Estimated by a model fitted to DFT

hexagonal Sc5Ge3 (0001) covered by hexagonal Ru (0001); surrogate r2SCAN+rVV10; work of separation W_sep 3.45 J/m²
perovskite SrBiO3 (011) covered by trigonal Ti2O (01-11); surrogate r2SCAN+rVV10 (remark: this method failed a lab check: work of separation); work of separation W_sep 4.09 J/m²
cubic ScAs (100) covered by fcc Rh (100); surrogate r2SCAN+rVV10; work of separation W_sep 3.83 J/m²
hexagonal Re (10-11) covered by γ′-Cu3Al (021); surrogate r2SCAN+rVV10; work of separation W_sep 4.29 J/m²
P42/mnm GeO2(101) on P21/c La2Si2O7(001); surrogate r2SCAN+rVV10; work of separation W_sep 1.66 J/m²
cubic VN (100) covered by rock-salt ThSe (100); surrogate r2SCAN+rVV10; work of separation W_sep 1.72 J/m²
monoclinic Ba2ZnO3 (001) covered by trigonal TiTe2 (0001); surrogate r2SCAN+rVV10 (remark: this method failed a lab check: work of separation); work of separation W_sep 0.4 J/m²
orthorhombic GeAsSe (001) covered by tetragonal WSi2 (001); surrogate r2SCAN+rVV10 (remark: this method failed a lab check: work of separation); work of separation W_sep 0.72 J/m²